Estimates for ideal, clean interfaces

Compound & Theory & Remark & Work of separation [J m⁻²] \\
\hline
I4/mmm TiGa$_{3}$(112)/P6/mmm NbB$_{2}$(11$\bar{2}$0) interface & ML-r²SCAN+rVV10 & - & 3.3 \\
Pnma Ru4Si3(001) on I4/mcm Ni2B(101) & ML-r²SCAN+rVV10 & - & 4.1 \\
I4$_{1}$/amd HfSiO$_{4}$(101)/Cmce P(010) interface & ML-r²SCAN+rVV10 & - & 0.6 \\
Rh(001) on In2O3(11−20) (corundum structure) & ML-r²SCAN+rVV10 & this method failed a lab check: a work of adhesion's change between two substrates & 2 \\